Estimates for ideal, clean interfaces

We ran surrogate r²SCAN+rVV10 on Fm-3m Al(100) on Pnnm CaBr2(100) (remark: this method failed a lab check: work of separation) and found that its separation work is 0.18 J/m^2.
We ran surrogate r²SCAN+rVV10 on TiB (001) [Pnma] deposited on Li (110) [Im-3m] and found that its separation work is 2.09 J/m^2.
When YCo5 (11-21) [P6/mmm] deposited on FeSn (0001) [P6/mmm] is calculated with surrogate r²SCAN+rVV10, the separation work is 3.36 J/m^2.
We ran surrogate r²SCAN+rVV10 on YIr2 (110) [Fd-3m] deposited on InAs (110) [F-43m] (remark: this method failed a lab check: work of separation) and found that its separation work is 2.4 J/m^2.
We ran surrogate r²SCAN+rVV10 on LaOBr (001) [P4/nmm] deposited on AgCoO2 (0001) [P63/mmc] and found that its separation work is 0.52 J/m^2.
We ran surrogate r²SCAN+rVV10 on TiGe2 (001) [Fddd] deposited on BaH2 (100) [Pnma] (remark: this method failed a lab check: work of separation) and found that its separation work is 1.46 J/m^2.
We ran surrogate r²SCAN+rVV10 on Al3Sc(111) on YAlO3(010) (orthorhombic perovskite structure) (remark: this method failed a lab check: a work of adhesion's change between two substrates) and found that its ideal work of separation (W_sep) is 2.13 J/m^2.
When the Cr (110)/CrB-structured VB (101) interface is calculated with surrogate r²SCAN+rVV10 (remark: this method has passed no lab check, and failed one on pairs that react), the ideal work of separation (W_sep) is 4.41 J/m^2.
We ran surrogate r²SCAN+rVV10 on I41md TaP(001) on R-3m NaN3(11-20) (remark: this method failed a lab check: work of separation) and found that its separation work is 2.42 J/m^2.
When Cmmm Ta5B6(010) on Pnma Co2Si(100) is calculated with surrogate r²SCAN+rVV10, the separation work is 5.85 J/m^2.
We ran surrogate r²SCAN+rVV10 on I4/mmm Y2BiO2(101) on Fm-3m Co2MnSi(111) and found that its separation work is 2.15 J/m^2.